Machine-learning estimates, not calculations

P-3m1 PtTe2(0001) on Fm-3m Co2FeAl(110) by estimated r2SCAN+rVV10 => work of separation 1.67 J/m²